Values estimated by a neural network for known or invented materials (not simulated directly):

With ML-r2SCAN meta-GGA, we obtain for LaScSn2IrRh (P-62m) an electron-phonon resistivity at 300 K of 48 μΩ-cm.
Calculations on Ag7 Y1 (Fm3̄m) with ML-r2SCAN meta-GGA yield an electron-phonon resistivity at 300 K of 11 μΩ-cm.
Calculations on C4 Sc3 (Pmna) with ML-DFT (PBEsol) yield an electron-phonon resistivity at 300 K of 65 μΩ-cm.
With ML-r2SCAN meta-GGA, we obtain for N3 Si1 Zr3 (Pmn2₁) an electron-phonon resistivity at 300 K of 54 μΩ-cm.
With ML-DFT (PBEsol), we obtain for Au1 Rh1 Y2 (P4/mmm) an electron-phonon resistivity at 300 K of 16 μΩ-cm.
With ML-r2SCAN meta-GGA, we obtain for B1 Be1 Ta1 (P6₃/mmc) an electron-phonon resistivity at 300 K of 10 μΩ-cm.
Calculations on Al13 Ga1 Hf1 Mo2 (P2/c) with ML-r2SCAN meta-GGA yield an electron-phonon resistivity at 300 K of 29 μΩ-cm.
Calculations on Hf3 Li1 Te6 (P3̄m1) with ML-DFT (PBEsol) yield an electron-phonon resistivity at 300 K of 85 μΩ-cm.
Calculations on As1 Mo4 (I4/m) with ML-r2SCAN meta-GGA yield an electron-phonon resistivity at 300 K of 43 μΩ-cm.
With ML-r2SCAN meta-GGA, we obtain for Hf3S2 (R32) an electron-phonon resistivity at 300 K of 57 μΩ-cm.
Calculations on Th₄CHS (Imma) with ML-r2SCAN meta-GGA yield an electron-phonon resistivity at 300 K of 52 μΩ-cm.
Calculations on C1 Mn7 (Pmm2) with ML-r2SCAN meta-GGA yield an electron-phonon resistivity at 300 K of 81 μΩ-cm.
Calculations on Cu12 Si6 Sr8 Ti15 Zn4 (P6̄m2) with ML-DFT (PBEsol) yield an electron-phonon resistivity at 300 K of 113 μΩ-cm.
Calculations on C1 Si1 Ti3 (Cmcm) with ML-r2SCAN meta-GGA yield an electron-phonon resistivity at 300 K of 26 μΩ-cm.
With ML-r2SCAN meta-GGA, we obtain for Hf3 Rh4 (R3̄) an electron-phonon resistivity at 300 K of 113 μΩ-cm.
Calculations on dizirconium carbide (I4₁/amd) with ML-r2SCAN meta-GGA yield an electron-phonon resistivity at 300 K of 34 μΩ-cm.